Neural-network predictions for possibly hypothetical materials (not first-principles results)

- HfPt3 on 6H-SiC(0001): ML-r2SCAN interface energy 1.4 J/m²
- TaVO5 [Pnma], (011) surface: ML-r2SCAN ionization potential 8.6 eV
- largely disordered La$_{3}$Ni electrode on a-HfSiO$_{4}$: ML-r2SCAN (remark: a learned potential made the glass) unrelaxed work of separation 3.1 J/m²
- MnSnPdRuO8 [P3m1]: ML-PBEsol+U static dielectric constant 24